Values estimated by a neural network for real and hypothetical materials (not first-principles results)

| Formula | Theory | Remark | Formation energy [eV/atom] |
|---|---|---|---|
| glassy GeO₂–ZnO–Ga₂O₃ (55.4 mol% GeO₂, 35.9 mol% ZnO, 8.7 mol% Ga₂O₃) | ML-r2SCAN+rVV10 | a learned potential made the glass | -1.74 |
| glassy Ge₂₂Sb₂₅Se₅₃ (at.%) | ML-r2SCAN+rVV10 | a learned potential made the glass | -0.13 |
| glassy B₂₁H₃₇Si₄₂ (ρ = 2.250 g/cm³) | ML-r2SCAN+rVV10 | a learned potential made the glass | 0.22 |
| glassy Ga₂O₃-La₂O₃ (molar ratio 84:16) | ML-r2SCAN+rVV10 | a learned potential made the glass | -2.31 |